Estimated by a model fitted to DFT

At the ML-HSE06 level, a complex of beryllium replacing a silicon atom and a chromium atom at an interstitial site in 3C-SiC (F-43m) (remark: shallow levels aren't counted) shows a ε(+2/+1) − E_V of 0.26 eV. At the ML-predicted HSE06 level, a Cu_i interstitial beside Na replacing a Hf atom in HfO2 (Pca21) (remark: shallow levels aren't counted) shows a 0/-1 level, VBM-referenced of 1.36 eV. According to surrogate HSE06, Sn at a site normally held by Al paired with the Zr_Al substitutional defect at nearest-neighbour distance in sapphire (Al2O3) (remark: shallow levels aren't counted) has a E(0/-1) − E_VBM of 6.63 eV. According to ML-estimated HSE06, the Cu_Ga-Mn_Ga complex in monoclinic Ga2O3 (remark: shallow levels aren't counted) has an energy of the +1/0 transition above the valence band top of 1.38 eV. According to ML-predicted HSE06, the nearest-neighbour pair of substitutional Na on the Ga site and the Be_i defect in wurtzite GaN (remark: shallow levels aren't counted) has a location of ε(+1/0) above the valence band edge of 0.41 eV. At the ML-predicted HSE06 level, Ga on Zr's site next to a vacancy of Zr in monoclinic ZrO2 (remark: shallow levels aren't counted) shows a -1/-3 level, VBM-referenced of 2.08 eV.